Estimated by a model fitted to DFT

[estimated hybrid DFT (HSE06)] hexagonal La2O3 (P-3m1), vanadium interstitial defect next to tellurium on the oxygen site: E_bind (positive means attraction) for Te_{O} (q = +4) + vanadium_{i} (q = +3) ⇌ (Te_{O}–vanadium_{i}) (q = +7) = -1.08 eV
[estimated hybrid DFT (HSE06)] zinc blende Si0.5Ge0.5, nickel interstitial defect next to indium on the silicon site, modeled as an ordered alloy: E_bind (positive means attraction) for neutral defects = 0.56 eV